Estimates for ideal, clean interfaces

When Sr2GeSe4(100) covered by LiGa(110) is calculated with ML-estimated r2SCAN+rVV10 (remark: this method failed a lab check: work of separation), the ideal work of separation (W_sep) is 0.76 J/m^2.
We ran ML-estimated r2SCAN+rVV10 on the Zr-terminated SrZrO3(101)–Cu(001) interface (remark: this method failed a lab check: a work of adhesion's change between two substrates) and found that its separation work is 1.32 J/m^2.